Estimates, from a fitted model

Columns: ML-estimated bandgap [electronvolts]; ML-estimated formation enthalpy [eV/atom]; ML-estimated volume per atom [Å³]
Ga2S5 | 2.6, -0.63, 22
Ge0.2Te0.03Pb0.8Se0.97 | 0.35, -0.44, 28
Li3TaTe2S2 | 2.4, -1.05, 27
In0.9Ga0.1Sb | 0.24, -0.15, 34
CaY2NiO5 | 2.7, -3.13, 12.4
BiCl0.8Br0.2O (space group P4/nmm) | 3.1, -1.33, 19.0
Na0.95Tl0.05In5S8 | 2.2, -0.82, 22
AsSiPt | 0.78, -0.52, 16.8
Ti0.5Ge0.5O2 | 3.5, -2.60, 10.1
Ge0.23Sn0.77Se | 0.9, -0.42, 26
Zn1.5Cd1.5As2 | 0.51, -0.19, 22
Na4GeS4 (space group P-421c) | 3.3, -1.18, 22
HoFeS3 | 0.79, -1.45, 19.1
Co0.99Cu0.01Cl2 | 3.8, -1.08, 21
Rb0.7In0.8Sn0.3Se2 | 2.0, -0.90, 32
Ca2HgSi2S7 | 3.2, -1.28, 22
Cs2CaTa2O7 | 4.1, -2.98, 16.0
ScCu2.9Ag0.1Se3 | 0.58, -0.81, 18.6
EuZnCdSiS5 | 2.6, -1.28, 22
Ca2CuF6 | 4.9, -3.45, 13.0
Mn4InSbS9 | 1.6, -0.74, 20
Zn2W3O8 | 1.8, -1.95, 11.1
Fe1.98Mn0.02SiO4 | 3.3, -2.20, 10.9
In2CoSe4 (space group I-42m) | 1.4, -0.56, 26